Surrogate-model predictions for materials that may not exist (not first-principles results):

According to ML-r²SCAN+U and HSE06, LaMnTeO6 (P312, No. 149) has a magnitude of the hydrostatic piezoelectric coefficient d_h of 0.07 pC/N. At the ML-r2SCAN level, Na2O2H2SeCl4 (Cmc2_1, No. 36) shows a magnitude of the hydrostatic piezoelectric coefficient d_h of 4.72 pC/N. According to ML-r²SCAN+rVV10 and r²SCAN, Cd2TeSe (P-4m2, No. 115) has a magnitude of the hydrostatic piezoelectric coefficient d_h of 0.04 pC/N. According to ML-r²SCAN+rVV10 and r²SCAN, BeMgSn2As4 (I-4, No. 82) has a magnitude of the hydrostatic piezoelectric coefficient d_h of 0.02 pC/N. At the ML-r²SCAN+rVV10 and r²SCAN level, Ga4AsP3 (P-43m, No. 215) shows a magnitude of the hydrostatic piezoelectric coefficient d_h of 0.00 pC/N. According to ML-r²SCAN+rVV10 and r²SCAN, MgCd2S3 (Imm2, No. 44) has a magnitude of the hydrostatic piezoelectric coefficient d_h of 0.03 pC/N. According to ML-r2SCAN, ScKr2F7 (P4mm) has a magnitude of the hydrostatic piezoelectric coefficient d_h of 2.20 pC/N. At the ML-r²SCAN+U and HSE06 level, CoYTeO6 (P4_2nm, No. 102) shows a magnitude of the hydrostatic piezoelectric coefficient d_h of 1.28 pC/N. According to ML-r2SCAN, Sr2BiAc3O8 (R3m) has a magnitude of the hydrostatic piezoelectric coefficient d_h of 5.84 pC/N. At the ML-r²SCAN and HSE06 level, La3MnInS7 (P6_3, No. 173) shows a magnitude of the hydrostatic piezoelectric coefficient d_h of 14.99 pC/N. According to ML-r2SCAN, Ba3Y4O9 (R32) has a magnitude of the hydrostatic piezoelectric coefficient d_h of 0.05 pC/N. At the ML-r2SCAN level, CuBeAl2GeAs3S2 (C222) shows a magnitude of the hydrostatic piezoelectric coefficient d_h of 0.11 pC/N. According to ML-r²SCAN+rVV10 and r²SCAN, Ag2MgGeTe4 (I-42m, No. 121) has a magnitude of the hydrostatic piezoelectric coefficient d_h of 0.00 pC/N. At the ML-r²SCAN+rVV10 and r²SCAN level, C24H20BK (I-42m, No. 121) shows a magnitude of the hydrostatic piezoelectric coefficient d_h of 0.00 pC/N. According to ML-r²SCAN+rVV10 and r²SCAN, SrHgTeO (R3) has a magnitude of the hydrostatic piezoelectric coefficient d_h of 2.66 pC/N. At the ML-r2SCAN level, Ta2Pt2InSb (Pm) shows a magnitude of the hydrostatic piezoelectric coefficient d_h of 0.13 pC/N. According to ML-r2SCAN, KHTeOBr4 (P2_1, No. 4) has a magnitude of the hydrostatic piezoelectric coefficient d_h of 5.16 pC/N. According to ML-r2SCAN, AgHTeOF4 (P2_1, No. 4) has a magnitude of the hydrostatic piezoelectric coefficient d_h of 2.35 pC/N. According to ML-r²SCAN+rVV10 and r²SCAN, GaPSe3S (P1, No. 1) has a magnitude of the hydrostatic piezoelectric coefficient d_h of 1.24 pC/N. At the ML-r²SCAN+rVV10 and r²SCAN level, MgIn2SiP4 (Pc) shows a magnitude of the hydrostatic piezoelectric coefficient d_h of 0.30 pC/N. At the ML-r2SCAN level, MgTeO3·6H2O (R3, No. 146) shows a magnitude of the hydrostatic piezoelectric coefficient d_h of 6.35 pC/N. At the ML-r2SCAN level, PbZrSi3O9 (P-6c2) shows a magnitude of the hydrostatic piezoelectric coefficient d_h of 0.00 pC/N. At the ML-r2SCAN level, Sc2S2InSb (I-42d, No. 122) shows a magnitude of the hydrostatic piezoelectric coefficient d_h of 0.89 pC/N. At the ML-r²SCAN and HSE06 level, Ba7HgAl16O32 (P1, No. 1) shows a magnitude of the hydrostatic piezoelectric coefficient d_h of 3.32 pC/N.